Surrogate-model predictions

crystal & theory & remark & work of separation [J/m^2] \\
\hline
NbSe2(0001)/SrMg2Sb2(10-11) & ML-r²SCAN+rVV10 & this method failed a lab check: work of separation & 0.62 \\
SrMg2As2(10-11)/tetragonal GeO2(110) & ML-r²SCAN+rVV10 & - & 0.79 \\
NiF2(110)/SiGe(110) & ML-r²SCAN+rVV10 & - & 1.09 \\
Sn(101)/Ti6O(0001) & ML-r²SCAN+rVV10 & - & 3.1 \\
FeNi3(100)/WC(11-20) & ML-r²SCAN+rVV10 & - & 4.96 \\
δ-NbN(100)/SmRh(100) & ML-r²SCAN+rVV10 & - & 2.88 \\
Ce(111) on W-ended W2B(001) (CuAl2 structure) & ML-r²SCAN+rVV10 & this method has passed no lab check, and failed one on pairs that react & 3.93 \\
Ni3Se2(11-20)/KSmS2(10-14) & ML-r²SCAN+rVV10 & this method failed a lab check: work of separation & 1.35 \\
Sr(001) on TaB(111) (CrB structure) & ML-r²SCAN+rVV10 & this method has passed no lab check, and failed one on pairs that react & 1.84 \\
TiGe2(001)/NaBiO3(0001) & ML-r²SCAN+rVV10 & this method failed a lab check: work of separation & 4.11 \\
Fm-3m ThP(100) on P-3m1 Ac2O3(0001) & ML-r²SCAN+rVV10 & this method failed a lab check: work of separation & 1.04 \\
Nb4AlC3(0001)/CaMg2N2(10-11) & ML-r²SCAN+rVV10 & this method failed a lab check: work of separation & 1.3 \\
Ti2N(110)/VNi3(001) & ML-r²SCAN+rVV10 & - & 4.4 \\
Pm-3m Sr3SnO(100) on P6/mmm ScB2(11-20) & ML-r²SCAN+rVV10 & - & 1.79 \\
CuPd(110) in contact with LiCl(001) & ML-r²SCAN+rVV10 & this method failed a lab check: a work of adhesion's change between two substrates & 0.55 \\
Sr2SnS4(010)/As2S3(010) & ML-r²SCAN+rVV10 & - & 0.38 \\
Nb3Au(100)/FeSn(20-21) & ML-r²SCAN+rVV10 & - & 3.24 \\
YMg(100)/PtCoO2(0001) & ML-r²SCAN+rVV10 & - & 5.89 \\
Mo5Si3(100)/Ir(110) & ML-r²SCAN+rVV10 & - & 5.43 \\
Pnma IrGe(001) on P63/mmc Os(10-10) & ML-r²SCAN+rVV10 & - & 4.03 \\
TmTl(110)/WTe2(001) & ML-r²SCAN+rVV10 & - & 1.07 \\
Ta3Al2C(100)/fcc Co(100) & ML-r²SCAN+rVV10 & - & 4.49 \\
Bi(01-12)/YMg(110) & ML-r²SCAN+rVV10 & - & 1.82 \\
TiAl(110)/InSe(0001) [P-6m2] & ML-r²SCAN+rVV10 & this method failed a lab check: work of separation & 1.21 \\